# Output of a DFT surrogate for materials that may not exist

Cs<sub>2</sub>Nb<sub>4</sub>O<sub>11</sub> (P1, No. 1) by ML-GGA-PBEsol → shear modulus 40.4 GPa
I-42m Cu2ZnGeS4(001) on P21/c ZrO2(11-1), fit 2 by ML-r²SCAN+rVV10 (remark: this method failed a lab check) → work of separation (WoS) 0.68 J m⁻²
ZrSi(105) surface (I4<sub>1</sub>/amd, No. 141) by ML-r²SCAN → vacuum work function 3.76 eV
Al0.8125Ga0.1875As/GaAs on In0.25Al0.75As(001) by ML-HSE06 + SOC (remark: this method failed a lab check) → electron barrier from Al<sub>0.8125</sub>Ga<sub>0.1875</sub>As into GaAs -0.33 eV
CsK<sub>2</sub>LuNb<sub>2</sub>O<sub>8</sub> (P-3, No. 147) by ML-r²SCAN → shear modulus 24.0 GPa
ordered Hf<sub>0.375</sub>Zr<sub>0.625</sub>N (R-3m, No. 166) by ML-r²SCAN → plasma energy ħω_p 7.74 eV
YIr2 on Si(001), with segregated Ti by ML-r²SCAN with HSE06 band edges (remark: this method failed a lab check) → electron Schottky barrier 0.49 eV
pyrite CoS<sub>2</sub>(100) contact to tetragonal BiOF(001), lattice match 2 by ML-r²SCAN+rVV10 with HSE06 band edges (remark: this method failed a lab check) → electron Schottky barrier 1.04 eV
Zn<sub>2</sub>SnSiAs<sub>4</sub> (I-4, No. 82), Ge<sub>As</sub> center by ML-DD-RSH-CAM (remark: further charges may be stable) → (1-/0) charge transition level above the VBM 0.27 eV
Mn<sub>2</sub>BeCoCu<sub>2</sub>Bi<sub>3</sub>O<sub>15</sub> (C2/c, No. 15) by ML-r²SCAN+U → m<sub>e</sub>* 1.77 m_e
PaNiAg<sub>4</sub>(110) surface (F-43m, No. 216) by ML-r²SCAN → vacuum work function 4.06 eV
Ag2Ca3Cl8 (C2/m) by ML-r²SCAN+rVV10 → hole mass 6.9 m_e
Na<sub>2</sub>Se (Fm-3m, No. 225) by ML-r²SCAN0 → static dielectric constant 5.94
Ti<sub>8</sub>TaNb<sub>6</sub>(0001) surface (R-3, No. 148) by ML-r²SCAN → surface energy 2.12 J m⁻²
Pt<sub>4</sub>In (Cmmm, No. 65) by ML-r²SCAN → plasma energy ħω_p 5.03 eV
InSb(11-20) surface (P6<sub>3</sub>mc, No. 186) by ML-r²SCAN → ionization energy 4.77 eV
Ca3Al2As4 (P21/c), (100) surface, from the bulk band edges by ML-r²SCAN → ionization energy 3.86 eV
Rb7K2Pt2C4I5 (C2/m) by ML-r²SCAN and r²SCAN+rVV10 → ε<sub>∞</sub> 3.78
Nb<sub>4</sub>SnB(100) surface (Pm, No. 6) by ML-r²SCAN → vacuum work function 4.16 eV
Hf2GeN (R-3m) by ML-r²SCAN → shear modulus 81 GPa
Gd<sub>3</sub>Al<sub>2</sub>SnPd<sub>3</sub> (Cm, No. 8) by ML-r²SCAN → K<sub>0</sub> 95 GPa
Ca<sub>6</sub>P<sub>2</sub>NBr<sub>3</sub> (C2/m, No. 12) by ML-r²SCAN+rVV10 → formation energy -1.74 eV/atom
In6Ni3Sb2Pd5 (P6mm) by ML-r²SCAN → plasma energy ħω_p 3.93 eV
CsMg<sub>3</sub>ZnP<sub>3</sub> (Pmm2, No. 25), P<sub>Cs</sub> center by ML-r²SCAN with HSE06 band edges (remark: further charges may be stable) → (0/1+) charge transition level above the VBM 0.61 eV
tetragonal NbAs(101) contact to rhombohedral MgTiO<sub>3</sub>(0001), lattice match 3 by ML-r²SCAN+rVV10 with HSE06 band edges (remark: this method failed a lab check) → electron Schottky barrier 1.15 eV
Bi<sub>3</sub>Mg gate electrode on a-HfO<sub>2</sub> by ML-r²SCAN (remark: a learned potential made the glass) → unrelaxed W<sub>sep</sub> 1.21 J m⁻²
Nb<sub>2</sub>NiOsSn<sub>2</sub> (I-42d, No. 122) by ML-r²SCAN → m<sub>e</sub>* 0.51 m_e
Ni<sub>2</sub>MgO<sub>3</sub> (Pmmn, No. 59) by ML-r²SCAN+U+rVV10 (remark: without LO-TO splitting) → highest optical phonon frequency at Γ 559 cm^-1
cubic LaAlO<sub>3</sub>(110)/tetragonal Mn<sub>2</sub>Au(103) interface by ML-r²SCAN+rVV10 (remark: this method failed a lab check) → work of separation (WoS) 1.62 J m⁻²
ZrPbO<sub>3</sub>(0001) surface (R-3, No. 148) by ML-r²SCAN+rVV10 → surface energy 0.14 J m⁻²
LaPrS3 (P21/m) by ML-r²SCAN → hole mass 0.84 m_e
Ti5Te4Ru2S12 (P4/mmm), (001) surface by ML-r²SCAN → vacuum work function 5.27 eV